Rough figures, taken from calculations and perturbed at random

With approximate HSE06, we obtain for Sc on the Hf site paired with Y on the Hf site in o-hafnium oxide (Pca21) a binding energy E_b for Fermi level in the middle of the gap (> 0 is attractive) of -0.08 eV.